Estimates from a network trained on simulations (not first-principles results).

amorphous Cu83Mg17 oxide; ML-r2SCAN (remark: a learned potential made the glass); ε(0) 12.8
glassy Al20.1Te16.6Sr1.9O53.4N8; ML-r2SCAN (remark: a learned potential made the glass); energy of formation (E_form) -2.16 eV/atom
glassy Ga36.8Al3.2O60; ML-r2SCAN (remark: a learned potential made the glass); estimated bandgap with tail states 3.17 eV
Sr4As2Te [C2]; ML-r²SCAN+rVV10; hole mass 0.77 m0
rhombohedral LaCuO2(01-12) covered by MAX-phase Ti2AlN(0001); ML-r²SCAN+rVV10 with HSE06 band edges (remark: this method failed a lab check); Φ_Bn 1.14 eV
BiVO4 (bismuth vanadium tetraoxide) [I4_1/a], H in an interstitial position (H_i); ML-HSE06 (remark: further charges may be stable); E(0/+) - E_VBM 2.02 eV
amorphous SiO2/HfO2 with a mixed-oxide dipole layer (75% Ga, 25% Ge); ML-r2SCAN (remark: a learned potential made the glass; this method failed a lab check; the HfO2 is largely crystalline); threshold voltage shift ΔV_th 0.111 V
Ga6Ag10B4Te9S5F6 [C2]; ML-r²SCAN+rVV10; hole mass 0.81 m0
glassy Hf29.5Al3.2Si2.8O54.1N10.3; ML-r²SCAN+rVV10 (remark: a learned potential made the glass); mass density 8.73 g/cm³
Be3HgS4 [I-42m]; ML-r2SCAN; incompressibility 86 GPa
bilayer AlGeTe3; ML-r²SCAN+rVV10 (remark: this method failed a lab check); work of separation 0.249 J/m2
cubic ZrMo2(110) on top of tetragonal Ti5Si4(001); ML-r²SCAN+rVV10 (remark: this method failed a lab check); work of separation 4.61 J/m2
1T-IrTe2(0001) on top of orthorhombic ZrSi(001); ML-r²SCAN+rVV10 (remark: this method failed a lab check); work of separation 1.47 J/m2
glassy Si25.1Y8.8Sr6O42.1N18.1; ML-r2SCAN (remark: a learned potential made the glass); energy of formation (E_form) -2.59 eV/atom
Na2HOI [C2/m]; ML-r²SCAN+rVV10; average electron effective mass 0.34 m0
glassy Hf21.8Ba12.8Ti3O62.4; ML-r²SCAN with HSE06's shift (remark: a learned potential made the glass; this method failed a lab check); estimated Tauc gap energy E_T 4.85 eV
Ag5SbSe4 [Cmc2_1]; ML-r²SCAN+rVV10; lattice contribution to the thermal conductivity at 300 K (directional average, single isotope per element, r2SCAN + BTE) 0.285 W/m·K
IrPb2SeSF3 [P4_2mc]; ML-r²SCAN+rVV10; estimated energy gap 1.12 eV
Li5Cd4Al2VS12 [Pm]; ML-r²SCAN+rVV10; lattice contribution to the thermal conductivity at 300 K (directional average, single isotope per element, r2SCAN + BTE) 2.79 W/m·K
K6AlPt2O14 [P-1]; ML-HSE06; ε_∞ 4.11
KMgAs [P-6m2]; ML-r²SCAN and r²SCAN+rVV10; ε_∞ 6.25
K3SbO3 [C2/m]; ML-r²SCAN+U; average linear thermal expansion coefficient at 300 K 22.6 ×10⁻⁶ K⁻¹
Zn3Pd on amorphous ZrO2; ML-r2SCAN (remark: a learned potential made the glass; this method failed a lab check); effective work function 3.93 eV
HfNbO4 [P2_1/c]; ML-r2SCAN; modulus of elasticity in shear 90 GPa